Machine-learning estimates, not calculations

Pm-3m MgPd(100) on Pnnm CuSe2(101) by ML-r2SCAN+rVV10 => work of separation 2.26 J/m^2
Ti(0001) on TiB(101) (FeB structure) by ML-r2SCAN+rVV10 (remark: this method has passed no lab check, and failed one on pairs that react) => work of separation 5.16 J/m^2
Al3Sc(111) on Ti2N(101) (anti-rutile structure) by ML-r2SCAN+rVV10 (remark: this method has passed no lab check, and failed one on pairs that react) => work of separation 2.99 J/m^2
trigonal HfTe2(0001)/tetragonal PbTiO3(100) junction by ML-r2SCAN+rVV10 (remark: this method failed a lab check: work of separation) => work of separation 0.37 J/m^2
Cmmm Ta5B6(010) on P63/m Nb3S4(10-10) by ML-r2SCAN+rVV10 => work of separation 2.59 J/m^2
η′-Cu6Sn5(100)/fcc Co(100) junction by ML-r2SCAN+rVV10 => work of separation 2.97 J/m^2
tetragonal HgI2(001)/orthorhombic RbO(001) junction by ML-r2SCAN+rVV10 => work of separation 0.3 J/m^2
cubic HfW2(111)/cubic TiRu(110) junction by ML-r2SCAN+rVV10 => work of separation 5.21 J/m^2
rhombohedral Ni3Se2(10-11)/rhombohedral LaCuO2(01-12) junction by ML-r2SCAN+rVV10 (remark: this method failed a lab check: work of separation) => work of separation 0.74 J/m^2
L12 ThRh3(111)/rock-salt PaN(111) junction by ML-r2SCAN+rVV10 => work of separation 4.66 J/m^2
cubic LuPd(100)/cubic ZrN(100) junction by ML-r2SCAN+rVV10 => work of separation 3.25 J/m^2
cubic V3Si(110)/cubic PtSn2(110) junction by ML-r2SCAN+rVV10 => work of separation 3.06 J/m^2
half-Heusler VFeSb(100)/tetragonal Cu2HgGeS4(001) junction by ML-r2SCAN+rVV10 => work of separation 2.31 J/m^2
B2 HoRh(100)/tetragonal W5Si3(100) junction by ML-r2SCAN+rVV10 => work of separation 3.92 J/m^2
β′-TaRu(101)/cubic LaRu2(111) junction by ML-r2SCAN+rVV10 => work of separation 3.27 J/m^2
tetragonal FeNi(001)/monoclinic ScNbO4(110) junction by ML-r2SCAN+rVV10 (remark: this method failed a lab check: work of separation) => work of separation 1.67 J/m^2